Machine-learning estimates for materials that may not exist (not first-principles results):

Compound & Space group & System & Functional & Remark & Result \\
\hline
hexagonal C₃Ta₄Ti (101̄0) & P6₃/mmc, #194 & - & ML-r²SCAN & - & E_vac − EF 3.96 eV \\
monoclinic BaS₂Sn & Pm, #6 & - & ML-r2SCAN+rVV10 & - & hole effective mass mh* 0.42 m0 \\
bilayer AlGeSe3 & - & - & ML-r2SCAN+rVV10 & this method failed a lab check & ideal work of separation 0.249 J/m^2 \\
amorphous Si35Al24Cu22Ti19 oxide & - & - & ML-r²SCAN & a learned potential made the glass & low-frequency dielectric constant 8.5 \\
monoclinic Li₂CuV₂O₄F₆·2H₂O (001) & P2₁/c, #14 & from the bulk band edges & ML-r²SCAN & - & valence band maximum below the vacuum level 6.54 eV \\
Cs3Na2NpCd3Br14 & C2/m & - & ML-r2SCAN+rVV10 & - & ΔHf -1.60 eV per atom \\
NbSe₃(102̄)/SrO₂(001) contact & - & - & ML-r2SCAN+rVV10 with HSE06 band edges & this method failed a lab check & n-SBH 3.31 eV \\
GaP/Al0.25Ga0.75P on Ge(110) & - & - & ML-HSE06 + SOC & this method failed a lab check & barrier height for electrons going from GaP to Al₀.₂₅Ga₀.₇₅P 0.01 eV \\
MnTa3Se6 & P6322 & - & ML-HSE & - & predicted VBM–CBM gap 0.00 eV \\
hexagonal AgAl₃SrZn & P6̄m2, #187 & - & ML-r²SCAN & - & ħω_p (r²SCAN) 5.02 eV \\
25Ta₂O₅-48.8ZrO₂-26.2GeO₂ glass (mol%) & - & - & ML-r²SCAN & a learned potential made the glass & low-frequency dielectric constant 16.9 \\
Mg4NbVH2O10 & F-43m & - & ML-r2SCAN+U & - & ΔHf -2.60 eV per atom \\